The ML-estimated total thermal conductivity of Ag3SnGe7 equals 5.9 W/mK.
The ML-estimated total thermal conductivity of Hf0.45Nb0.55B equals 107 W/mK.
The ML-estimated total thermal conductivity of CsGd(WO4)2 equals 4.06 W/mK.
The ML-estimated total thermal conductivity of Ca4NdLu3O10 equals 2.56 W/mK.
The ML-estimated total thermal conductivity of BS14 equals 1.00 W/mK.
The ML-estimated total thermal conductivity of K0.84Rb0.16InSe2 equals 1.46 W/mK.
The ML-estimated total thermal conductivity of BiTiCrS6 (space group P1) equals 1.83 W/mK.